Estimates, from a fitted model

For each compound: ML-estimated mean atomic volume [Å³]; ML-estimated linear thermal expansion coefficient [10⁻⁶/K]
orthorhombic Rb2CuC2O6 [Fdd2] | 15.44 22.4
Cs7Mn12Sb12 | 31.6 23.1
CoC2Se3O7F8 | 13.93 23.2
SrRh3O6 | 11.55 9.4
Ti10Ge7 | 16.11 11.0
Al3Co20B6 | 9.92 12.3
Ho2Te0.7Se0.3O2 | 18.45 12.4
Gd7Te2Ru2 | 26.8 11.7
Sb2SO6 | 14.81 16.6
PClOF8 | 14.10 34.9
Eu2Zr6CuCl17 | 24.3 17.8
SbMo2S4 | 19.93 9.7
H4C11SeNF3 | 11.69 29.7
TlBiF6 | 13.50 20.7
Cu3Co2Se6O18 | 13.04 14.8
V2BaSrO7 | 15.40 9.1